Surrogate-model predictions

Formula	Symmetry	System	Functional	Remark	Result
aluminum oxide (Al2O3)	R-3c, rhombohedral	migration of the platinum interstitial, corundum, q=+1	ML-predicted r²SCAN	-	migration barrier 1.77 eV
zinc-blende SiGe	F-43m	Be on Ge's site next to C on Si's site, an ordered alloy	estimated HSE	-	binding energy of the complex (positive means attraction) for (Be_Ge-C_Si)^-2 from Be_Ge^-2 + C_Si^0 -0.07 eV
hexagonal lanthana	-	complex of fluorine substituting for oxygen and carbon substituting for oxygen	ML-predicted HSE	shallow levels aren't counted	(+5/+7) CTL below the CBM 2.98 eV
zinc-blende GaP	F-43m	Ba on Ga's site next to a vacancy of Ga	ML-estimated HSE	-	binding energy of the complex (positive means attraction) for (Ba_Ga-V_Ga)^+1 from Ba_Ga^+1 + V_Ga^0 2.04 eV
wurtzite ZnO	P63mc	Ga on O's site next to interstitial F	ML-predicted HSE	-	binding energy of the complex (positive means attraction) for (Ga_O-F_i)^+4 from Ga_O^+3 + F_i^+1 2.15 eV
4H-silicon carbide	-	complex of an interstitial hydrogen atom and scandium substituting for silicon	ML-estimated HSE	-	binding energy of the complex (positive means attraction) for EF = Ev + Eg/2 1.69 eV
wurtzite aluminum nitride	-	complex of an interstitial carbon atom and gallium substituting for aluminum	surrogate HSE	-	binding energy of the complex (positive means attraction) for EF = Ev + Eg/2 0.1 eV
hafnia (HfO2)	P2_1/c, monoclinic	migration of the vanadium interstitial, monoclinic, q=+2	estimated r²SCAN	-	migration barrier 2.87 eV
zinc telluride (ZnTe)	F-43m, cubic	migration of the iron interstitial, zinc-blende, q=+1	ML-predicted r²SCAN	-	migration barrier 0.41 eV
magnesium oxide (MgO)	Fm-3m, cubic	complex of an interstitial nitrogen atom and lithium substituting for magnesium	ML-estimated HSE	-	binding energy of the complex (positive means attraction) for (Li_Mg-N_i)^0 from Li_Mg^-1 + N_i^+1 1.19 eV
zinc-blende indium phosphide	F-43m, cubic	complex of an interstitial potassium atom and lutetium substituting for indium	estimated HSE	-	binding energy of the complex (positive means attraction) for (Lu_In-K_i)^+1 from Lu_In^0 + K_i^+1 0.06 eV
antiferrodistortive STO	-	complex of zinc substituting for strontium and arsenic substituting for titanium	estimated HSE	-	binding energy of the complex (positive means attraction) for neutral pair from neutral constituents 0.13 eV
romarchite (tin monoxide)	-	complex of phosphorus substituting for tin and hafnium substituting for tin	surrogate HSE	-	binding energy of the complex (positive means attraction) for p-type limit, EF = Ev 0.19 eV
h-boron nitride	P6_3/mmc, hexagonal	complex of silicon substituting for boron and carbon substituting for boron	surrogate HSE	-	binding energy of the complex (positive means attraction) for (C_B-Si_B)^+2 from C_B^+1 + Si_B^+1 -0.9 eV
wurtzite gallium nitride	P6_3mc, hexagonal	complex of phosphorus substituting for nitrogen and a nitrogen-on-gallium antisite	ML-HSE	shallow levels aren't counted	(+1/+2) CTL above the VBM 0.83 eV
rutile tin dioxide	P4_2/mnm, tetragonal	complex of calcium substituting for tin and aluminum substituting for tin	ML-estimated HSE	-	binding energy of the complex (positive means attraction) for (Al_Sn-Ca_Sn)^+1 from Al_Sn^0 + Ca_Sn^+1 1.28 eV
rhombohedral LAO	R-3c, rhombohedral	complex of copper substituting for aluminum and carbon substituting for oxygen	ML-predicted HSE	shallow levels aren't counted	(+2/+4) CTL above the VBM 2.33 eV
HZO (HfZrO4)	Pc, monoclinic	complex of manganese substituting for zirconium and potassium substituting for zirconium, an ordered alloy	ML-HSE	-	binding energy of the complex (positive means attraction) for (K_Zr-Mn_Zr)^-4 from K_Zr^-3 + Mn_Zr^-1 0.05 eV
α-quartz silica	-	complex of an interstitial lithium atom and aluminum substituting for silicon	ML-HSE	-	binding energy of the complex (positive means attraction) for (Al_Si-Li_i)^0 from Al_Si^-1 + Li_i^+1 1.28 eV
InGaZnO4	P2/m	Mn on Zn's site next to N on O's site, an ordered alloy	ML-HSE	shallow levels aren't counted	(0/+1) CTL below the CBM 1.72 eV
diamond cubic silicon	-	complex of substitutional oxygen and substitutional gold	ML-estimated HSE	-	binding energy of the complex (positive means attraction) for (Au_Si-O_Si)^-1 from Au_Si^-1 + O_Si^0 1.99 eV
alpha-germanium	-	complex of substitutional lanthanum and substitutional aluminum	surrogate HSE	-	binding energy of the complex (positive means attraction) for EF = Ev + Eg/2 0.32 eV
alpha-quartz germania	-	complex of yttrium substituting for germanium and beryllium substituting for germanium	ML-HSE	-	binding energy of the complex (positive means attraction) for (Be_Ge-Y_Ge)^0 from Be_Ge^0 + Y_Ge^0 2.2 eV
β-silicon nitride	-	complex of an interstitial lithium atom and scandium substituting for silicon	estimated HSE	-	binding energy of the complex (positive means attraction) for (Sc_Si-Li_i)^+1 from Sc_Si^0 + Li_i^+1 0.46 eV